Machine-learning estimates, not calculations

Formula	Method	Remark	Result
SrTl(100)/SrS(100)	ML-r2SCAN+rVV10	this method failed a lab check: work of separation	work of separation (WoS) 0.56 J/m^2
NdZn(110)/Ag2F(10-10)	ML-r2SCAN+rVV10	-	work of separation (WoS) 2.85 J/m^2
Pt2Si(101)/NbTe2(20-1)	ML-r2SCAN+rVV10	-	work of separation (WoS) 1 J/m^2
TmMg(100)/Fe3Al(100)	ML-r2SCAN+rVV10	-	work of separation (WoS) 3.14 J/m^2
Ti5Se4(100)/Bi(01-12)	ML-r2SCAN+rVV10	-	work of separation (WoS) 0.74 J/m^2
RuAs2(101)/CaTe(100)	ML-r2SCAN+rVV10	-	work of separation (WoS) 0.93 J/m^2
MoP(0001)/InSb(111)A	ML-r2SCAN+rVV10	this method failed a lab check: work of separation	work of separation (WoS) 3.07 J/m^2
Fe3Al2Si4(001)/TiSb2(110)	ML-r2SCAN+rVV10	-	work of separation (WoS) 2.42 J/m^2
NaI(100)/KZnF3(100)	ML-r2SCAN+rVV10	-	work of separation (WoS) 0.44 J/m^2
Rh(111) on Sn-ended Zr2SnC(0001) (211 MAX structure)	ML-r2SCAN+rVV10	this method has passed no lab check, and failed one on pairs that react	interfacial cleavage energy 3.77 J/m^2
cubic GeTe(100)/GaSb(110)	ML-r2SCAN+rVV10	-	work of separation (WoS) 0.6 J/m^2
YPd3(111)/MgO(100)	ML-r2SCAN+rVV10	this method failed a lab check: work of separation	work of separation (WoS) 1.07 J/m^2
LaRh2(100)/Hf5Te4(110)	ML-r2SCAN+rVV10	-	work of separation (WoS) 2.27 J/m^2
MgH2(110)/FeSi(110)	ML-r2SCAN+rVV10	-	work of separation (WoS) 1.28 J/m^2
Nb5Se4(100)/NiSi(001)	ML-r2SCAN+rVV10	-	work of separation (WoS) 1.46 J/m^2
cubic GaN(110)/KBr(100)	ML-r2SCAN+rVV10	-	work of separation (WoS) 0.66 J/m^2
monoclinic MoO2(10-1)/ScAlN2(010) [wurtzite (10-10)]	ML-r2SCAN+rVV10	this method failed a lab check: work of separation	work of separation (WoS) 2.68 J/m^2
P63/mmc Ru(0001) on P63/mcm Hf5Si3(0001)	ML-r2SCAN+rVV10	-	work of separation (WoS) 4.51 J/m^2
NiMnSb(100)/RbPrSe2(10-11)	ML-r2SCAN+rVV10	this method failed a lab check: work of separation	work of separation (WoS) 0.86 J/m^2
Fm-3m NdTe(100) on Pa-3 ZnSe2(100)	ML-r2SCAN+rVV10	this method failed a lab check: work of separation	work of separation (WoS) 1.44 J/m^2
Ce(001) coating on Ca-terminated CaSnO3(010)	ML-r2SCAN+rVV10	this method failed a lab check: a work of adhesion's change between two substrates	interfacial cleavage energy 1.65 J/m^2
Si(111)/CdCl2(0001)	ML-r2SCAN+rVV10	-	work of separation (WoS) 0.26 J/m^2
ErMg(100)/K2PdCl4(111)	ML-r2SCAN+rVV10	this method failed a lab check: work of separation	work of separation (WoS) 2.81 J/m^2
Pd13Te3(100)/ScSb(100)	ML-r2SCAN+rVV10	-	work of separation (WoS) 2.22 J/m^2